Q: What does ML-r2SCAN+rVV10 with HSE06 band edges give for Zr₂InN (0001) [P6₃/mmc] on SrCO₃ (100) [Pnma] (remark: this method failed a lab check)?
A: The Schottky barrier to the conduction band is 1.6 eV.

Task: estimate the ML-r2SCAN+rVV10 result for KAg₂PO₄ in I4/mcm, no. 140.
Answer: conduction-band effective mass 0.5 m0

Q: What does ML-r²SCAN give for Sc₁₂Ti₆Mn₂Ni₇Ir in Cm, no. 8?
A: The K_0 is 97 GPa.

Q: What does ML-r²SCAN give for ScAs₅O₁₄ in P2₁, no. 4?
A: The ε(0) is 8.

Q: What does ML-r²SCAN give for a neutral missing O atom in InAlO₃ in P6₃cm, no. 185 (μ_O at the O-rich limit)?
A: The formation enthalpy is 4.6 eV.

Q: What does ML-r2SCAN+U give for K₂VOF₅ in Cmcm, no. 63?
A: The K_0 is 25 GPa.

Task: estimate the ML-HSE06+SOC result for the In₀.₆₈₇₅Ga₀.₃₁₂₅As₀.₁₂₅P₀.₈₇₅/GaAs heterojunction, coherently strained to (110)-oriented GaAs (remark: this method failed a lab check).
Answer: conduction-band edge of GaAs above that of In₀.₆₈₇₅Ga₀.₃₁₂₅As₀.₁₂₅P₀.₈₇₅ 0.0 eV

Q: What does ML-r2SCAN+U give for Ca₈ZnCo₃Si₈O₂₈ in P4̄, no. 81?
A: The K_0 is 99 GPa.

Q: What does ML-HSE give for Se-site Ta in Mg₆SeS₅ in C2/m, no. 12 (remark: further charges may be stable)?
A: The (+/0) charge transition level above the VBM is 2.1 eV.

Q: What does ML-r2SCAN+rVV10 give for P6/mmm YB2(10-11) on I4/mmm MoSi2(001) (remark: this method failed a lab check)?
A: The work of separation W_sep is 3.0 J/m².

Task: estimate the ML-r²SCAN result for MgIrIn₂ (110) in Immm, no. 71.
Answer: work function φ 3.9 eV

Task: estimate the ML-DD-RSH-CAM result for Sr-site Li in Sr₂Sn in Pnma, no. 62 (remark: further charges may be stable).
Answer: (0/−) charge transition level above the VBM 0.0 eV